Estimates for ideal, clean interfaces

* orthorhombic BiInO$_3$(110) on top of cubic CsPbCl$_3$(100): surrogate r2SCAN+rVV10 work of interfacial separation 0.53 J/m²
* cubic Li$_3$Sb(111) on top of hexagonal MnTe(0001): surrogate r2SCAN+rVV10 work of interfacial separation 0.61 J/m²